Estimates, from a fitted model

For each compound: ML-estimated thermal conductivity [W m⁻¹ K⁻¹]; ML-estimated volume per atom [Å³ per atom]; ML-estimated enthalpy of formation [eV/atom]; ML-estimated Debye temperature [K]
NaY0.2Lu0.8F4: 3.1, 12.57, -3.97, 351
Ho1.9Ni0.1O3: 5.4, 14.43, -3.81, 406
MgBi4Se7: 0.79, 27.3, -0.48, 183
SmRbTe2O6: 1.1, 18.02, -2.03, 241
AgLa(WO4)2: 1.6, 13.89, -2.37, 288
BaCu2V2 (I4/mmm): 5.0, 20.4, 0.12, 209
SrSO3: 1.8, 14.30, -2.45, 355
TiTl2HgSe4: 0.33, 27.0, -0.62, 131